Approximate values from a learned model for real and hypothetical materials (not first-principles results)

Formula	Symmetry	Theory	Total DOS at the Fermi energy calculated with SOC [per eV per atom]
SrZnIn2 intermetallic	C2/m	ML-r2SCAN	0.318
Sr4La3Pt2 intermetallic	C2/m	ML-r2SCAN	0.78